Machine-learning estimates, not calculations

| Compound | Functional | Remark | Work per unit area to separate the interface into two free surfaces [J/m^2] |
|---|---|---|---|
| R-3c Ti2O3(01-12) grown on Pnma PtSi(011) | ML-r2SCAN+rVV10 | - | 1.56 |
| Fm-3m Pb(110) grown on P4/mbm Mo3B2(201) | ML-r2SCAN+rVV10 | - | 2.07 |
| Ibam Ba2ZnAs2(010) grown on P-3m1 SrMg2Sb2(10-11) | ML-r2SCAN+rVV10 | - | 0.69 |
| F-43m BAs(110) grown on Fm-3m PbTe(110) | ML-r2SCAN+rVV10 | - | 0.87 |
| P-62m TaN(10-10) grown on Fm-3m NiO(100) | ML-r2SCAN+rVV10 | this method failed a lab check: work of separation | 1.75 |
| Fm-3m MgSe(100) grown on F-43m CuI(100) | ML-r2SCAN+rVV10 | - | 0.33 |
| P-3m1 BaMg2P2(0001) grown on P2/c YTaO4(001) | ML-r2SCAN+rVV10 | - | 0.94 |
| Ama2 Sr2SnS4(010) on P-43m Cu3TaTe4(110) | ML-r2SCAN+rVV10 | - | 0.63 |